# Approximate values from a learned model for materials that may not exist

According to ML-r2SCAN+SOC, TaPNCl7 in P222_1 has a magnitude of the conduction-band spin splitting of 1.1 meV.